Machine-learning estimates, not calculations

We ran ML-estimated r2SCAN+rVV10 on a film of body-centered tetragonal protactinium (110) on orthorhombic strontium hafnate (001) (remark: this method failed a lab check: work of separation) and found that its separation work is 2.19 J/m^2.
We ran ML-estimated r2SCAN+rVV10 on a film of orthorhombic Hf3AlN (001) on cubic titanium nitride (100) and found that its separation work is 2.17 J/m^2.
We ran ML-estimated r2SCAN+rVV10 on P21/c MoO2(010) on Pm-3m Ca3BiN(110) (remark: this method failed a lab check: work of separation) and found that its separation work is 1.24 J/m^2.
When a film of cubic xenon (111) on orthorhombic potassium sulfate (001) is calculated with ML-estimated r2SCAN+rVV10, the separation work is 0.12 J/m^2.
We ran ML-estimated r2SCAN+rVV10 on a film of L12 ThRh3 (111) on α-Ga (001) and found that its separation work is 3.27 J/m^2.
When Fm-3m CaO(100) on P4/nmm CaHBr(001) is calculated with ML-estimated r2SCAN+rVV10, the separation work is 0.26 J/m^2.
We ran ML-estimated r2SCAN+rVV10 on a film of tetragonal copper gallium sulfide (110) on monoclinic hafnium triselenide (001) and found that its separation work is 0.37 J/m^2.
When a film of tetragonal strontium disulfide (112) on tetragonal strontium orthotitanate (001) is calculated with ML-estimated r2SCAN+rVV10, the separation work is 0.6 J/m^2.
We ran ML-estimated r2SCAN+rVV10 on a film of tetragonal Zr5Te4 (110) on body-centered cubic sodium (100) and found that its separation work is 0.57 J/m^2.
We ran ML-estimated r2SCAN+rVV10 on P4/mbm YB4(100) on Ibam Ba2ZnBi2(110) (remark: this method failed a lab check: work of separation) and found that its separation work is 1.61 J/m^2.
When a film of orthorhombic vanadium monoboride (010) on CsCl-type HoRh (110) is calculated with ML-estimated r2SCAN+rVV10, the separation work is 3.93 J/m^2.
When a film of monoclinic arsenic trisulfide (010) on tetragonal manganese dioxide (100) is calculated with ML-estimated r2SCAN+rVV10, the separation work is 0.54 J/m^2.
When a film of trigonal lanthanum oxide (01-11) on rhombohedral neodymium aluminate (10-14) is calculated with ML-estimated r2SCAN+rVV10, the separation work is 1.45 J/m^2.
When P6/mmm TiB2(10-12) on Fd-3m ZnGa2O4(100) is calculated with ML-estimated r2SCAN+rVV10 (remark: this method failed a lab check: work of separation), the separation work is 3.82 J/m^2.
When a film of trigonal platinum diselenide (0001) on monoclinic zirconium triselenide (001) is calculated with ML-estimated r2SCAN+rVV10 (remark: this method failed a lab check: work of separation), the separation work is 0.31 J/m^2.
When Fm-3m Mg2Sn(111) on P21/c As2S3(010) is calculated with ML-estimated r2SCAN+rVV10, the separation work is 0.61 J/m^2.